Output of a DFT surrogate for known or invented materials (not simulated directly)

At the ML-r2SCAN and HSE06 level, SrNdAlGeO6 (R3) shows an optical dielectric constant of 3.90.
At the ML-r2SCAN+rVV10 on a learned potential's paths level, copper vacancy migration in Na2CuAs (Cmcm) (ion charge: 1, path: the easiest) shows a diffusion barrier of 1.08 eV.
According to ML-r2SCAN meta-GGA, NaCuMg3Bi (Cmcm) has an enthalpy of formation of -0.17 eV atom⁻¹.
At the ML-r2SCAN meta-GGA level, a-Ir24Si18Ta58 (remark: a learned potential made the glass) shows a mass density of 15.56 g/cm³.